rhombohedral InCa₃Ba₂RbO₇ (R3̄m)
functional: ML-r2SCAN meta-GGA
vib. free energy (600 K): -106 meV atom⁻¹

Pb3O2I2 (Pnma)
functional: ML-r2SCAN+rVV10 shifted to the HSE06 gap
estimated absorption onset energy minus bandgap: 0.214 eV

(001) monoclinic Pd₂Y₂O₇ surface (C2/m), from the bulk band edges
functional: ML-HSE06 hybrid DFT
EA: 4.43 eV

monoclinic ThHfY₂Si₄ (P2/m)
functional: ML-r2SCAN meta-GGA
real dielectric function ε1(633 nm): 2.8